Q: What does ML-DFT (r2SCAN) give for the cesium thulium sulfide CsTmS2 (R-3m, No. 166)?
A: The mean longitudinal polar phonon is 32.8 meV.

Q: What does ML-r2SCAN+rVV10 and r2SCAN give for the cesium beryllium scandium telluride CsBeScTe3 (P2, No. 3)?
A: The mean longitudinal polar phonon is 22.6 meV.

Task: estimate the ML-DFT (r2SCAN) result for the sodium bismuth niobium fluoride Na6BiNb5F36 (P1, No. 1).
Answer: mean longitudinal polar phonon 40.1 meV

Task: estimate the ML-r2SCAN+rVV10 and r2SCAN result for MgCr2HfS6 (R3).
Answer: mean longitudinal polar phonon 39.3 meV

Task: estimate the ML-r2SCAN+rVV10 and r2SCAN result for Ba11Al2Sn6Te16Se4 (Pnma, No. 62).
Answer: mean longitudinal polar phonon 14.8 meV

Q: What does ML-r2SCAN+rVV10 and r2SCAN give for Ba8Ca8As7PO4 (P-1, No. 2)?
A: The mean longitudinal polar phonon is 25.7 meV.

Task: estimate the ML-DFT (r2SCAN) result for Sr2GdO3F (P4/nmm, No. 129).
Answer: mean longitudinal polar phonon 47.6 meV

Task: estimate the ML-DFT (r2SCAN) result for lanthanum zirconium oxide pyrochlore.
Answer: mean longitudinal polar phonon 69.2 meV

Task: estimate the ML-DFT (r2SCAN) result for Lu2Ge2SO6 (Cmcm).
Answer: mean longitudinal polar phonon 55.8 meV

Task: estimate the ML-DFT (r2SCAN) result for K2Ga2Se3S (C2).
Answer: mean longitudinal polar phonon 21.9 meV

Q: What does ML-DFT (r2SCAN) give for the iron zirconium uranium oxide FeZr2UO8 (C2/c, No. 15)?
A: The mean longitudinal polar phonon is 66.8 meV.

Task: estimate the ML-DFT (r2SCAN) result for HfZrO4 (I41/a).
Answer: mean longitudinal polar phonon 61.3 meV